Calculated results with some random noise added

crystal & system & method & fixed-charge binding energy for Sn_Hf(0) + Y_Hf(0) → Sn_Hf–Y_Hf(0) [eV] \\
\hline
monoclinic HfO2 & 1NN complex of Y substituting for Hf with the Sn-on-Hf substitution & approximate HSE06 & 0.58 \\